Estimates, from a fitted model

# ML-estimated highest phonon frequency [cm⁻¹]; ML-estimated volume per atom [Å³]; ML-estimated characteristic Debye temperature [kelvins]
TiCrBi0.9Sm0.1CaO6 is 776 11.6 487
Rb3PSnBr10 is 317 35 125
P4_2/nmc Zr0.7Cd0.3O2 is 720 12.0 449
NiS0.9Se1.1 is 407 16.8 338
EuAuO3 is 628 13.8 292
B0.3Zr0.7 is 549 17.4 386
Mg1.8Ni0.2FeH6 is 1909 7.3 705
P6_3/mmc F2 is 1116 15.1 156